Crystal & Space group & Functional & Estimated VBM–CBM gap [eV] \\
\hline
Pt-Ga compound PtGa3 & #65 & ML-r2SCAN & 0.00 \\